# A fitted model's guesses for materials that may not exist (not calculations)

ML-r²SCAN+rVV10 with HSE06 band edges run on scheelite-type PbWO4(001) with a Cu(001) overlayer finished: Ec − EF at the interface = 1.27 eV
ML-r²SCAN+U run on triclinic SrMgRh4Se8 (#2) finished: static dielectric constant ε0 = 23.2
ML-r²SCAN with HSE06 band edges run on VSb2 in contact with Ga2AsP(001) (remark: this method failed a lab check) finished: Ec − EF at the interface = 1.19 eV
ML-r²SCAN with hybrid band edges run on amorphous GeZrO4 on Ga2AsSb (remark: a learned potential made the glass; this method failed a lab check) finished: conduction band offset (CBO, barrier for electrons) = 1.93 eV
ML-HSE06 run on C12H14O7 (P21) finished: estimated bandgap energy = 5.25 eV
ML-r²SCAN+rVV10 run on film of GdFeO3-type SrRuO3(010) on rhombohedral perovskite PrAlO3(10-14) (remark: this method failed a lab check) finished: work per unit area to separate the interface into two free surfaces = 2.63 J m⁻²
ML-r²SCAN+rVV10 with HSE06 band edges run on tetragonal MnO2(100) on top of orthorhombic Al4CO4(010) finished: valence band step from the substrate to the film = 0.28 eV
ML-r²SCAN+rVV10 with HSE06 band edges run on tetragonal Sr4SbAsO (#107), As-site Te (Te_As) (remark: further charges may be stable) finished: (+1/0) defect level above the top of the valence band = 1.72 eV
ML-RPBE run on La3Zn9GaGe5 (Pnma), (110) surface finished: E_ads(H) from RPBE = -0.21 eV
ML-r²SCAN+rVV10 run on amorphous Zr63Zn20Al17 oxide (remark: a learned potential made the glass) finished: E-modulus = 134 GPa
ML-r²SCAN+U run on tetragonal VFeSbO6 (#102) finished: hole mass = 10.8 m₀
ML-r2SCAN run on rhombohedral Mg3Sb2As4 (11-20) (#166) finished: DFT-r2SCAN adsorption energy of atomic oxygen = -0.48 eV
ML-r2SCAN run on glassy Co78B13Nb9 (remark: a learned potential made the glass; the modulus is about 15% above a fully relaxed glass's) finished: E-modulus = 168 GPa
ML-HSE06 run on Ag2Zn2SiO5 (P63), (10-10) surface, from the bulk band edges finished: ionization potential = 6.82 eV
ML-r2SCAN run on monoclinic In2AlAsTe3 (#8) finished: isotropic average of the lattice thermal conductivity tensor at 300 K without isotopic disorder (phonon Boltzmann equation, r2SCAN meta-GGA) = 4.0 W m⁻¹ K⁻¹
ML-r2SCAN run on monoclinic Mg3GeTaN5 (#5) finished: heat of formation = -0.98 eV/atom